| Compound | Functional | Remark | Conduction band discontinuity ΔEc (positive if higher in the second layer) [eV] |
|---|---|---|---|
| β-AlGaO3/β-Al1.5Ga0.5O3 on β-Ga2O3(−201) | an ML model of a dielectric-dependent hybrid with spin–orbit coupling | this method failed a lab check | 0.38 |
| calcium stannate/Ba0.5Pb0.5TiO3 interface (substrate: BaTiO3(001)) | an ML model of a dielectric-dependent hybrid with spin–orbit coupling | this method failed a lab check | -0.61 |
| La0.5Bi0.5Ga0.5Sc0.5O3/LaAl0.5Sc0.5O3 interface (substrate: PbSnO3(001)) | an ML model of a dielectric-dependent hybrid with spin–orbit coupling | this method failed a lab check | 1.64 |
| β-AlIn0.25Ga0.75O3/β-Al0.25In0.25Ga1.5O3 interface (substrate: β-In0.5Ga1.5O3(010)) | an ML model of a dielectric-dependent hybrid with spin–orbit coupling | this method failed a lab check | -0.57 |